Machine-learning estimates, not calculations

Compound & Theory & Remark & Ideal work of separation [J m⁻²] \\
\hline
IrGe(011)/PdTe₂(0001) interface & surrogate r²SCAN+rVV10 & - & 1.23 \\
Zn(0001) on a LaOBr(001) substrate & surrogate r²SCAN+rVV10 & this method failed a lab check: a work of adhesion's change between two substrates & 0.27 \\
Ni₃Se₂(112̄0)/Ni₂B(101) interface & surrogate r²SCAN+rVV10 & - & 3.64 \\
HfMo₂(111)/Na₂S(111) interface & surrogate r²SCAN+rVV10 & this method failed a lab check: work of separation & 1.21 \\